## amorphous Si51Ba41Bi8 oxynitride with 39% N
ML-r2SCAN+rVV10 results
remark: a learned potential made the glass
energy of formation from the elements: -2.3 eV atom⁻¹

## amorphous Si79Ta21 at 2.512 g/cm³
ML-r2SCAN+rVV10 results
remark: a learned potential made the glass
energy of formation from the elements: 0.2 eV atom⁻¹

## non-crystalline Si$_{0.68}$Ge$_{0.17}$Al$_{0.15}$O$_{1.93}$
ML-r2SCAN+rVV10 results
remark: a learned potential made the glass
energy of formation from the elements: -2.8 eV atom⁻¹

## non-crystalline boron phosphorus strontium silicon oxynitride (P/(B+P+Sr+Si) = 0.23, Sr/(B+P+Sr+Si) = 0.14, Si/(B+P+Sr+Si) = 0.04, N/(N+O) = 0.68)
ML-r2SCAN+rVV10 results
remark: a learned potential made the glass
energy of formation from the elements: -1.5 eV atom⁻¹

## amorphous Si83H8N9 at 2.154 g/cm³
ML-r2SCAN+rVV10 results
remark: a learned potential made the glass
energy of formation from the elements: 0.1 eV atom⁻¹

## amorphous Si47Ta22Ge18Ti13 oxide
ML-r2SCAN+rVV10 results
remark: a learned potential made the glass
energy of formation from the elements: -2.8 eV atom⁻¹

## amorphous Zn36Sn24W23In17 oxide
ML-r2SCAN+rVV10 results
remark: a learned potential made the glass
energy of formation from the elements: -1.9 eV atom⁻¹

## amorphous Sb36S36Te28
ML-r2SCAN+rVV10 results
remark: a learned potential made the glass
energy of formation from the elements: -0.1 eV atom⁻¹

## amorphous Zn74Si15W11 oxide
ML-r2SCAN+rVV10 results
remark: a learned potential made the glass
energy of formation from the elements: -2.0 eV atom⁻¹

## non-crystalline Si$_{0.79}$P$_{0.13}$Zr$_{0.08}$O$_{2.06}$
ML-r2SCAN+rVV10 results
remark: a learned potential made the glass
energy of formation from the elements: -2.9 eV atom⁻¹

## a-Cu$_{0.46}$Ta$_{0.46}$Zr$_{0.08}$
ML-r2SCAN results
remark: a learned potential made the glass
energy of formation from the elements: 0.2 eV atom⁻¹

## amorphous In50Ga22Zn17Sn11 oxide
ML-r2SCAN+rVV10 results
remark: a learned potential made the glass
energy of formation from the elements: -1.8 eV atom⁻¹

## a-Ni$_{0.47}$Co$_{0.4}$B$_{0.13}$
ML-r2SCAN results
remark: a learned potential made the glass
energy of formation from the elements: 0.1 eV atom⁻¹

## amorphous Ga49Ge9Se42
ML-r2SCAN+rVV10 results
remark: a learned potential made the glass
energy of formation from the elements: -0.4 eV atom⁻¹

## a-W$_{0.66}$Co$_{0.09}$B$_{0.18}$C$_{0.07}$
ML-r2SCAN results
remark: a learned potential made the glass
energy of formation from the elements: 0.2 eV atom⁻¹

## non-crystalline Hf$_{0.68}$Nb$_{0.32}$O$_{2.16}$
ML-r2SCAN+rVV10 results
remark: a learned potential made the glass
energy of formation from the elements: -3.4 eV atom⁻¹

## 55PbO-45TeO$_2$ glass (mol%)
ML-r2SCAN+rVV10 results
remark: a learned potential made the glass
energy of formation from the elements: -1.2 eV atom⁻¹

## amorphous Sb17Ge5Se43Te35
ML-r2SCAN+rVV10 results
remark: a learned potential made the glass
energy of formation from the elements: 0.0 eV atom⁻¹

## a-Ni$_{0.58}$W$_{0.42}$
ML-r2SCAN results
remark: a learned potential made the glass
energy of formation from the elements: 0.2 eV atom⁻¹

## non-crystalline Sr$_{0.76}$P$_{0.24}$O$_{1.36}$
ML-r2SCAN+rVV10 results
remark: a learned potential made the glass
energy of formation from the elements: -3.1 eV atom⁻¹

## non-crystalline Sn$_{0.1}$As$_{0.51}$Te$_{0.39}$
ML-r2SCAN+rVV10 results
remark: a learned potential made the glass
energy of formation from the elements: 0.1 eV atom⁻¹

## non-crystalline Sn$_{0.74}$Zn$_{0.13}$In$_{0.09}$Zr$_{0.04}$O$_{1.82}$
ML-r2SCAN+rVV10 results
remark: a learned potential made the glass
energy of formation from the elements: -1.8 eV atom⁻¹

## a-Co$_{0.78}$Ni$_{0.22}$
ML-r2SCAN results
remark: a learned potential made the glass
energy of formation from the elements: 0.1 eV atom⁻¹

## amorphous Nb78Hf18Pb4 oxide
ML-r2SCAN+rVV10 results
remark: a learned potential made the glass
energy of formation from the elements: -3.0 eV atom⁻¹